Estimates, from a fitted model

# ML-estimated volume per atom [Å³]; ML-estimated bulk modulus [GPa]; ML-estimated thermal conductivity [W m⁻¹ K⁻¹]; ML-estimated energy of formation [eV/atom]
CaCdO<sub>5</sub>W: 13.17, 103, 2.04, -2.38
Ca<sub>3</sub>Ni: 31.8, 26.5, 19.3, -0.11
Co<sub>3</sub>H<sub>29</sub>Cd<sub>2</sub>I<sub>7</sub>O<sub>7</sub>N<sub>7</sub> (P-1, No. 2): 13.53, 18.5, 1.06, -0.67
Li<sub>2</sub>Yb<sub>2</sub>B<sub>2</sub>Te<sub>0.5</sub>Ge<sub>0.5</sub>O<sub>10</sub>: 10.74, 117, 3.57, -2.81
Na<sub>3</sub>ErS<sub>3</sub>O<sub>12</sub>: 12.85, 44.5, 1.53, -2.20
Sr<sub>4</sub>Cl<sub>2</sub>O<sub>4</sub>F: 18.89, 58, 1.96, -2.98
K<sub>2</sub>TiGe<sub>3</sub>O<sub>10</sub>: 14.10, 78, 1.96, -2.28
NaH<sub>6</sub>C<sub>2</sub>S<sub>2</sub>NO<sub>4</sub> (P2<sub>1</sub>/c, No. 14): 11.24, 15.9, 1.00, -0.81